Machine-learning estimates, not calculations

## Bi(0001) [R-3m]/BeTe(111)A [F-43m] stack
ML-estimated r²SCAN+rVV10 results
remark: this method failed a lab check: work of separation
ideal work of separation (W_sep): 0.37 J/m^2

## Os(0001)/TiAl-terminated Ti₃AlC(001)
ML-estimated r²SCAN+rVV10 results
remark: this method has passed no lab check, and failed one on pairs that react
separation work: 4.48 J/m^2